According to ML-r2SCAN+rVV10, In₃Te₄Br (Cm) has a frequency of the highest longitudinal optical (LO) mode at the Γ point of 208 cm-1.
At the ML-DFT (r2SCAN) level, SmY2Bi3O9 (P21/c) shows a ⟨ω_ph⟩ of 273 cm-1.
At the ML-r2SCAN+U level, Mg14BeCuO16 (P4/mmm) (at 300 K) shows a heat-capacity-weighted anharmonic linewidth-to-frequency ratio in percent of 1.06.
At the ML-r2SCAN+rVV10 level, Fr₂Se₂ (P-62m) shows a phonon contribution to the Helmholtz free energy (T = 600 K) of -300 meV/atom.
At the ML-r2SCAN+rVV10 level, Sr₂InBiN (P4/mmm) shows a R(633 nm) of 46.5 %.
According to ML-HSE06+SOC, the junction between gallium arsenide and Al₀.₅Ga₀.₅As₀.₇₅Sb₀.₂₅ grown on InAs(110) has an estimated bandgap of Al₀.₅Ga₀.₅As₀.₇₅Sb₀.₂₅ of 0.67 eV.
According to ML-DFT (r2SCAN), EuPtTiTe₅ (C2/m) has a total solar absorptance of an opaque surface of 56.0 %.
At the ML-r2SCAN+U level, IrV₂O₅ (C2/c) shows a μ_0M_s of 0.383 T.